compound, space group, case, theory, remark, result
LaAlF6, R-3, -, ML-r2SCAN meta-GGA, -, valence-band hole effective mass 7.9 mₑ
ScRh₃/BAs (110) interface, -, -, ML-r2SCAN meta-GGA, -, specific interfacial energy 0.31 J/m2
Sc-Cu-Bi compound Sc₅Cu₂Bi, I4/mcm, -, ML-r2SCAN meta-GGA, -, formation enthalpy -0.36 eV atom⁻¹
crystalline Ti3HfC4 on amorphous HfSiO4 with 2 O/nm² between them, -, -, ML-r2SCAN meta-GGA, a learned potential made the glass, work of separation with slabs frozen at the interface geometry 2.66 J/m2
LuPtAl, Pnma, -, ML-r2SCAN meta-GGA, -, plasma frequency ωp 3.96 eV
Nb₄BC₃, P6₃/mmc, -, ML-r2SCAN meta-GGA, -, plasma frequency ωp 3.75 eV
barium tantalum nitride (Ba₅TaN₅), C2/m, -, ML-HSE06 hybrid DFT, -, estimated band gap 0.90 eV
ZrNbCo2Pb2, P1, -, ML-DD-RSH-CAM with spin-orbit coupling, -, estimated band gap 0.77 eV
strontium platinum germanide (Sr₂PtGe), Cmcm, -, ML-r2SCAN meta-GGA, without LO-TO splitting, highest phonon wavenumber at q = 0 (without LO–TO splitting) 193 cm⁻¹
Cs3KOs2O8, P-3m1, -, ML-r2SCAN meta-GGA, -, valence-band hole effective mass 24.1 mₑ
MgCd7O8, P3m1, C on O's site, ML-HSE06 hybrid DFT, further charges may be stable, (0/+1) CTL above the VBM 1.32 eV
Al-Fe-Ni-Pt compound Al₂Fe₅Ni₁₈Pt, R3̄m, -, ML-r2SCAN meta-GGA, -, bulk modulus B0 206 GPa
ZnSbO₃Br, R3̄, -, ML-r2SCAN+rVV10, -, formation enthalpy -1.37 eV atom⁻¹
PoSn₂O₆, Pca2₁, -, ML-r2SCAN meta-GGA, -, estimated band gap 2.51 eV
gold aluminum sulfide (AuAl₅S₈), P3̄m1, "(011̄3)-oriented surface, from the bulk band edges", ML-HSE06 hybrid DFT, -, VBM depth below vacuum 5.88 eV
tetragonal CrO₂ (101) deposited on α-Ti₃AlC₂ (0001), -, -, ML-r2SCAN+rVV10, this method failed a lab check, W_sep 5.55 J/m2
PdCoO₂/O-terminated diamond (001) interface, -, -, ML-r2SCAN with HSE06 band edges, this method failed a lab check, n-type Schottky barrier 2.99 eV
Rb₁₂Ag₅ZnSnTa₅S₂₀Se₄, F222, "neutral Ag-site vacancy, Ag-rich", ML-r2SCAN+rVV10, -, E_form 1.38 eV
SrSi₇Sb₁₀, P1, Sr interstitial, ML-r2SCAN with HSE06 band edges, further charges may be stable, (0/+1) CTL above the VBM 0.61 eV
Ti3Rh5 on Cd2SeTe(110), -, -, ML-r2SCAN meta-GGA, -, specific interfacial energy 0.93 J/m2
Ge/Ba₀.₇Nb₀.₃O₁.₄₅ interface, -, -, ML-r2SCAN with hybrid band edges, a learned potential made the glass; this method failed a lab check, barrier height for electrons going from Ge to Ba₀.₇Nb₀.₃O₁.₄₅ 2.26 eV
cesium lanthanum titanium oxide (Cs₂La₂Ti₃O₁₀), I4/mmm, -, ML-r2SCAN meta-GGA, -, valence-band hole effective mass 3.6 mₑ
Ca11Sc3Nb15Ga7W12, Pmmn, -, ML-r2SCAN meta-GGA, -, bulk modulus B0 72 GPa
barium indium oxide (Ba₃In₂O₆), I4/mmm, S incorporated on the O sublattice, ML-r2SCAN with HSE06 band edges, further charges may be stable, (0/+1) CTL above the VBM 0.55 eV
Na₃Ti₃HfPt₄In₄, R3m, -, ML-r2SCAN+rVV10, -, formation enthalpy -0.60 eV atom⁻¹
barium arsenide (BaAs₃), I4/mmm, (112)-oriented surface, ML-r2SCAN+rVV10, -, vacuum work function 3.77 eV
BeSi₃Ge₃SbRh₈, Pm, -, ML-r2SCAN meta-GGA, -, plasma frequency ωp 3.58 eV
NaCl-type PaN (100) deposited on Mg₂Nb₂O₇ (010) (Cmc2₁), -, -, ML-r2SCAN+rVV10, this method failed a lab check, W_sep 1.79 J/m2
hexagonal Zr₅Si₃ (0001)/tetragonal CuAlS₂ (103) stack, -, -, ML-r2SCAN+rVV10 with HSE06 band edges, this method failed a lab check, n-type Schottky barrier 1.45 eV
Ba2TiO2S2, P21/c, -, ML-HSE06 hybrid DFT, -, electronic contribution to the dielectric constant 4.08
Nb3VO10, P21/c, "(100) surface, from the bulk band edges", ML-HSE06 hybrid DFT, -, VBM depth below vacuum 8.93 eV
BaPb₂O₂S, P2₁/m, "Na incorporated on the Ba sublattice, in the growth that favours it most", ML-r2SCAN with HSE06 band edges, further charges may be stable, ΔHf (EF = E_VBM + Eg/2) 0.30 eV